Estimated by a model fitted to DFT

## ferroelectric orthorhombic hafnium oxide, defect pair of nitrogen at an interstitial site and antisite hafnium on the oxygen sublattice (N_i–Hf_O)
ML-predicted hybrid DFT (HSE06) results
E_b for (Hf_O–N_i)^{5+} formed from Hf_O^{4+} + N_i^{+} (energy cost of separating the pair): 2.13 eV